# Values estimated by a neural network for materials that may not exist (not first-principles results)

We ran ML-DFT-HSE06 on a-Al0.59La0.23Sc0.1Si0.08O1.54 (remark: a learned potential made the glass) and found that its predicted band gap including tail states is 5.4 eV.
We ran ML-DFT-r2SCAN on tetragonal CrHf7Zr8O32 (space group No. 121) and found that its bulk modulus B is 206 GPa.
When F on O's site in HfGe3O8 (space group Immm) is calculated with ML-r2SCAN with HSE06 band edges (remark: further charges may be stable), the ε(+/0) − Ev is 3.9 eV.
When P4/nmm LaOBr(001) on R-3m LiRhO2(10-14) is calculated with ML-r2SCAN+rVV10 with HSE06 band edges, the valence band step from the substrate to the film is -2.6 eV.
When monolayer SnS on Pd(111) is calculated with ML-r2SCAN+rVV10 with HSE06 band edges (remark: this method failed a lab check), the ΦBn is 0.9 eV.
We ran ML-r2SCAN+rVV10 with HSE06 band edges on a Li atom occupying a Mg lattice site (LiMg) in tetragonal ordered Mg0.25Hg0.25Cd0.5S (space group No. 121) (at the chemical potential limit most favorable to the defect) (remark: further charges may be stable) and found that its defect formation enthalpy with the Fermi energy at midgap is 0.4 eV.
When a N atom occupying an O lattice site (NO) in olivine magnesium orthogermanate (at the chemical potential limit most favorable to the defect) is calculated with ML-r2SCAN with HSE06 band edges (remark: further charges may be stable), the defect formation enthalpy with the Fermi energy at midgap is 3.3 eV.
We ran ML-DD-RSH-CAM on a Br atom occupying a S lattice site (BrS) in orthorhombic SrLaAgSe2S (space group No. 63) (remark: further charges may be stable) and found that its ε(0/-) − Ev is 2.7 eV.
When CaAlSiN3 (space group I-4m2) is calculated with ML-DFT-HSE06, the optical permittivity ε_opt is 4.4.
When hafnium(0001) deposited on thorium dioxide (111) is calculated with ML-r2SCAN+rVV10 with HSE06 band edges, the ΦBn is 1.5 eV.
When tetragonal Co8Ta (space group No. 139) is calculated with ML-DFT-PBEsol, the intrinsic resistivity at 300 K is 16 μΩ cm.
When SrSn0.25Ti0.75O3/Ba0.5Pb0.5TiO3 on Sr0.5Pb0.5ZrO3(001) is calculated with an ML model of a dielectric-dependent hybrid + spin-orbit coupling (remark: this method failed a lab check), the conduction band step from the first layer to the second layer is -0.3 eV.